Crystal & Space group & Case & Functional & Remark & Result \\
\hline
amorphous Si61Sr32Sc7 oxide & - & - & ML-r2SCAN & a learned potential made the glass & per-atom formation energy -3.13 eV per atom \\
Ga7AlP8 & F-43m & Ta on Al's site & ML-r2SCAN with HSE06 band edges & further charges may be stable & acceptor level (0/−) above E_v 2.08 eV \\
Fe3Si on Si(001), with segregated Sr & - & - & ML-r2SCAN with HSE06 band edges & this method failed a lab check & barrier height Φ_Bn 0.30 eV \\
Nb3Pt on Si(001), with segregated In & - & - & ML-r2SCAN with HSE06 band edges & this method failed a lab check & barrier height Φ_Bn 0.45 eV \\
amorphous Zn59W25Ge16 oxide & - & - & ML-r2SCAN & a learned potential made the glass & ε_s 11.6 \\
orthorhombic CsO(010)/cubic AlP(100) & - & - & ML-r2SCAN+rVV10 with HSE06 band edges & - & valence band discontinuity ΔE_v (positive if higher in CsO) 0.74 eV \\
Ni3CuAl2 & P4/mmm & (113) surface & ML-r2SCAN & - & workfunction 4.70 eV \\
tetragonal Ta2B(001) deposited on orthorhombic AgCu2PS4(010) & - & - & ML-r2SCAN+rVV10 & this method failed a lab check & work of interfacial separation 3.22 J/m2 \\
rhombohedral Ti2O3(0001)/cubic BaF2(111) stack, coincidence cell 2 & - & - & ML-r2SCAN+rVV10 with HSE06 band edges & this method failed a lab check & barrier height Φ_Bn 1.69 eV \\
CuP2O6 & P-1 & - & ML-r2SCAN, with HSE06's ε∞ & - & low-frequency dielectric constant 5.03 \\
SrMn4Tl3Cl15 & C2/c & - & ML-r2SCAN+U+rVV10 and HSE06 & - & low-frequency dielectric constant 11.3 \\
Na2ScTlPoBr7 & R3 & - & ML-r2SCAN+rVV10 & - & predicted VBM–CBM gap 1.74 eV \\
Ag2Ga2SnS6 & C2/m & - & ML-r2SCAN & - & m_h* 0.77 m_e \\
CaF2-type UN2 & - & - & ML-r2SCAN & - & low-frequency dielectric constant 70 \\
Li3BiSe3 & Pna2_1 & - & ML-HSE06 & - & ε_∞ 5.73 \\
Tl3BiCl4Br2 & P-1 & - & ML-r2SCAN+rVV10 & - & formation energy -1.12 eV per atom \\
PbBi4O7 & Pmn2_1 & - & ML-r2SCAN & - & isotopically pure average lattice thermal conductivity at 300 K (r2SCAN, BTE) 1.13 W/(m·K) \\
TeO & P-62m & - & ML-r2SCAN+U & - & orientation-averaged linear expansion coefficient α(300 K) 18.1 ×10⁻⁶ K⁻¹ \\
tetragonal CuAlTe2(110) deposited on rhombohedral CdCN2(01-12) & - & - & ML-r2SCAN+rVV10 & this method failed a lab check & work of interfacial separation 0.70 J/m2 \\
(Ta,La)O_x-inserted amorphous SiO2/HfO2 (inserted cations: 75% Ta, 25% La) & - & - & ML-r2SCAN & a learned potential made the glass; this method failed a lab check; the HfO2 is largely crystalline & threshold voltage shift -0.264 V \\
amorphous W80Si12Zr8 oxide & - & - & ML-r2SCAN+rVV10 & a learned potential made the glass & density ρ 5.02 g/cm^3 \\
hafnium aluminum tantalum oxide glass (Al/(Hf+Al+Ta) = 0.46, Ta/(Hf+Al+Ta) = 0.08) & - & - & ML-r2SCAN+rVV10 & a learned potential made the glass & density ρ 7.03 g/cm^3 \\
MoNi20Pd2B6 & Fm-3m & (111) surface & ML-RPBE & - & adsorption energy of atomic oxygen at the GGA-RPBE level -0.07 eV \\
Ti3Cu4SnS12 & P312 & - & ML-r2SCAN+rVV10 & without LO-TO splitting & highest Γ-point phonon frequency 394 1/cm \\